Learned estimates of DFT results for known or invented materials:

When Rb3Cu2PdF9 (C2, no. 5) is calculated with ML-r2SCAN+U, the enthalpy of formation is -2.31 eV atom⁻¹. We ran ML-r²SCAN on CaMo2O6 (C2/c) and found that its enthalpy of formation is -2.41 eV atom⁻¹.